amorphous Ti48Al28Hf24 oxide
functional: ML-r2SCAN+rVV10
remark: a learned potential made the glass
volumetric mass density: 5.30 g/cm^3

amorphous Te$_{0.57}$La$_{0.31}$Hf$_{0.12}$O$_{1.845}$
functional: ML-r2SCAN+rVV10
remark: a learned potential made the glass
volumetric mass density: 5.98 g/cm^3